Values estimated by a neural network (not first-principles results).

Calculations on a neutral La vacancy in LaCaP [P63/mmc] (La-rich) with ML-r2SCAN meta-GGA yield a net magnetic moment change Δμ of -2.1 μ_B.

With ML-r2SCAN meta-GGA, we obtain for tetragonal CaCoNiP2 [No. 119] a TMF of 270 K.

With ML-r2SCAN meta-GGA, we obtain for tetragonal Sc3MoGa3 [No. 111] a minimum unscreened plasma energy over polarizations of 1.7 eV.

With ML-r²SCAN+U, we obtain for monoclinic Co3(NbO4)2 [No. 14] an energy separation to the next conduction band of the same spin of 0.0 eV.